Within ML-r2SCAN+U, NaCrV₄O₁₂ [P1̄, no. 2] is found to have a shear elastic modulus of 38.2 GPa. Ca2ErBiO6 [P21/c] was studied in ML-DFT-r2SCAN, where its r2SCAN-BTE orientationally averaged lattice thermal conductivity at room temperature in the isotopically pure limit equals 2.96 W/m-K. In₂Sn₃Ru₂PtO₁₂ [R3̄, no. 148] was studied in ML-DFT-HSE06, where its estimated bandgap energy equals 1.21 eV. Ir3AlO3 [P-3] was studied in ML-DFT-r2SCAN, where its estimated bandgap energy equals 0.00 eV.